Output of a DFT surrogate for possibly hypothetical materials (not first-principles results).

Calculations on the interface of Y0.5La0.5ScO3 with SrHf0.25Zr0.75O3, coherently strained to (001)-oriented CaSnO3 with an ML model of a dielectric-dependent hybrid with spin–orbit coupling (remark: this method failed a lab check) yield a CBO (SrZr0.75Hf0.25O3 − La0.5Y0.5ScO3) of -0.92 eV. With an ML model of a dielectric-dependent hybrid with spin–orbit coupling, we obtain for the interface of SrHfO3 with PbHfO3, coherently strained to (001)-oriented SrZrO3 (remark: this method failed a lab check) a CBO (PbHfO3 − SrHfO3) of -1.75 eV. Calculations on the interface of Sr0.5Ba0.5HfO3 with BaZrO3, coherently strained to (001)-oriented LaGa0.25Sc0.75O3 with an ML model of a dielectric-dependent hybrid with spin–orbit coupling (remark: this method failed a lab check) yield a CBO (BaZrO3 − Ba0.5Sr0.5HfO3) of -0.72 eV. With an ML model of a dielectric-dependent hybrid with spin–orbit coupling, we obtain for the interface of Pb0.5Ca0.5SnO3 with LaSc0.75Ga0.25O3, coherently strained to (001)-oriented BaTiO3 (remark: this method failed a lab check) a CBO (LaGa0.25Sc0.75O3 − Ca0.5Pb0.5SnO3) of 2.25 eV. With an ML model of a dielectric-dependent hybrid with spin–orbit coupling, we obtain for the interface of β-Ga0.75Al1.25O3 with β-Ga1.25Al0.75O3, coherently strained to (010)-oriented β-Al0.25Ga1.75O3 (remark: this method failed a lab check) a CBO (β-Al0.75Ga1.25O3 − β-Al1.25Ga0.75O3) of -0.53 eV. With an ML model of a dielectric-dependent hybrid with spin–orbit coupling, we obtain for the interface of NaSb0.25Nb0.75O3 with PbZrO3, coherently strained to (001)-oriented K0.5Ag0.5NbO3 (remark: this method failed a lab check) a CBO (PbZrO3 − NaNb0.75Sb0.25O3) of 0.75 eV. With an ML model of a dielectric-dependent hybrid with spin–orbit coupling, we obtain for the interface of NaSb0.5Ta0.5O3 with Pb0.5Ca0.5SnO3, coherently strained to (001)-oriented KNbO3 (remark: this method failed a lab check) a CBO (Ca0.5Pb0.5SnO3 − NaTa0.5Sb0.5O3) of -0.24 eV. With an ML model of a dielectric-dependent hybrid with spin–orbit coupling, we obtain for the interface of Ca0.5Sr0.5SnO3 with AgNbO3, coherently strained to (001)-oriented SrTiO3 (remark: this method failed a lab check) a CBO (AgNbO3 − Sr0.5Ca0.5SnO3) of -1.26 eV. Calculations on the interface of β-Al1.25In0.25Ga0.5O3 with β-AlGa0.75In0.25O3, coherently strained to (001)-oriented β-Ga2O3 with an ML model of a dielectric-dependent hybrid with spin–orbit coupling (remark: this method failed a lab check) yield a CBO (β-AlIn0.25Ga0.75O3 − β-Al1.25In0.25Ga0.5O3) of -0.12 eV. With an ML model of a dielectric-dependent hybrid with spin–orbit coupling, we obtain for the interface of LaSc0.25Al0.75O3 with LaLu0.5Al0.5O3, coherently strained to (001)-oriented LSAT (remark: this method failed a lab check) a CBO (LaAl0.5Lu0.5O3 − LaAl0.75Sc0.25O3) of 0.74 eV. With an ML model of a dielectric-dependent hybrid with spin–orbit coupling, we obtain for the interface of β-Al1.25In0.25Ga0.5O3 with β-Ga0.75Al1.25O3, coherently strained to (−201)-oriented β-AlIn0.25Ga0.75O3 (remark: this method failed a lab check) a CBO (β-Al1.25Ga0.75O3 − β-Al1.25In0.25Ga0.5O3) of 0.25 eV. With an ML model of a dielectric-dependent hybrid with spin–orbit coupling, we obtain for the interface of Ba0.5Sr0.5Zr0.25Hf0.75O3 with Ca0.5Pb0.5Hf0.75Ti0.25O3, coherently strained to (001)-oriented SrHf0.25Ti0.75O3 (remark: this method failed a lab check) a CBO (Ca0.5Pb0.5Hf0.75Ti0.25O3 − Ba0.5Sr0.5Zr0.25Hf0.75O3) of -0.86 eV. With an ML model of a dielectric-dependent hybrid with spin–orbit coupling, we obtain for β-Al0.5In0.25Ga1.25O3/β-Al0.5Ga1.5O3 on β-AlIn0.5Ga0.5O3(001) (remark: this method failed a lab check) a CBO (β-Al0.5Ga1.5O3 − β-Al0.5In0.25Ga1.25O3) of 0.15 eV. With an ML model of a dielectric-dependent hybrid with spin–orbit coupling, we obtain for the interface of KNb0.5Ta0.5O3 with Pb0.5Sr0.5HfO3, coherently strained to (001)-oriented BaTiO3 (remark: this method failed a lab check) a CBO (Sr0.5Pb0.5HfO3 − KTa0.5Nb0.5O3) of 1.52 eV. Calculations on CaSnO3/BiAl0.25Sc0.75O3 on PbSnO3(001) with an ML model of a dielectric-dependent hybrid with spin–orbit coupling (remark: this method failed a lab check) yield a CBO (BiAl0.25Sc0.75O3 − CaSnO3) of 0.26 eV. Calculations on the interface of LaIn0.5Sc0.5O3 with KTaO3, coherently strained to (001)-oriented PbZr0.25Ti0.75O3 with an ML model of a dielectric-dependent hybrid with spin–orbit coupling (remark: this method failed a lab check) yield a CBO (KTaO3 − LaSc0.5In0.5O3) of -2.91 eV.